# ML estimates for real and hypothetical materials

| formula | method | remark | work of separation [J m-2] |
|---|---|---|---|
| Fm-3m Al(110) on I4/mmm Bi2O2Se(101) | ML-r²SCAN+rVV10 | this method failed a lab check | 1.14 |
| Fm-3m Pb(111) on P21 Te2O5(001) | ML-r²SCAN+rVV10 | this method failed a lab check | 0.76 |
| LaRhO3(001) grown on AlB2-type YSi2(10-10) | ML-r²SCAN+rVV10 | this method failed a lab check | 3.01 |
| CoO(100) grown on rhombohedral BaTiO3(11-20) | ML-r²SCAN+rVV10 | this method failed a lab check | 0.90 |
| Mg(0001) grown on Ba3MgNb2O9(01-11) | ML-r²SCAN+rVV10 | this method failed a lab check | 1.04 |
| YMg(100) grown on SrNb4O6(001) | ML-r²SCAN+rVV10 | this method failed a lab check | 2.42 |
| CaMg2Bi2(0001) grown on monoclinic BiVO4(010) | ML-r²SCAN+rVV10 | this method failed a lab check | 1.00 |
| AlTi4N3(0001) grown on SiC(111)B (F-43m), lattice match 3 | ML-r²SCAN+rVV10 | this method failed a lab check | 5.82 |
| P63/mmc TiSe(10-10) on Fm-3m NaCl(110) | ML-r²SCAN+rVV10 | this method failed a lab check | 0.37 |
| Pt(100) grown on Sc2Se3(001) | ML-r²SCAN+rVV10 | this method failed a lab check | 2.00 |
| Ge(110) grown on Ho2O2Te(103) (I4/mmm) | ML-r²SCAN+rVV10 | this method failed a lab check | 0.91 |
| Nb6C5(110) grown on Cr2O3(01-12) | ML-r²SCAN+rVV10 | this method failed a lab check | 2.40 |
| NiFe2O4(100) [spinel (110)] grown on CaCd2Sb2(0001) | ML-r²SCAN+rVV10 | this method failed a lab check | 1.12 |
| LaS(100) grown on Cu2HgGeS4(001) | ML-r²SCAN+rVV10 | this method failed a lab check | 1.67 |
| Fddd TiGe2(111) on P63/mmc PtSn(10-10) | ML-r²SCAN+rVV10 | this method failed a lab check | 1.59 |
| BeS(110) grown on Ge2Sb2Te5(0001) | ML-r²SCAN+rVV10 | this method failed a lab check | 0.25 |
| hexagonal BN(0001) grown on LaS(100) | ML-r²SCAN+rVV10 | this method failed a lab check | 0.47 |
| Al(100) grown on hexagonal MoTe2(0001) | ML-r²SCAN+rVV10 | this method failed a lab check | 0.45 |
| Cu(110) grown on hexagonal CdS(10-10) | ML-r²SCAN+rVV10 | this method failed a lab check | 1.40 |
| Na2S(110) grown on Ba2ZnN2(001) | ML-r²SCAN+rVV10 | this method failed a lab check | 0.56 |
| TmIn3(100) grown on hexagonal CdS(11-20) | ML-r²SCAN+rVV10 | this method failed a lab check | 1.18 |
| P6/mmm AlB2(10-12) on P42/mnm SnO2(100) | ML-r²SCAN+rVV10 | this method failed a lab check | 3.06 |
| InN(10-10) grown on Ga2AsP(100) [zincblende (110)] | ML-r²SCAN+rVV10 | this method failed a lab check | 1.46 |
| Fm-3m Ba2MgWO6(111) on Pm-3m Ba3SnO(110) | ML-r²SCAN+rVV10 | this method failed a lab check | 1.58 |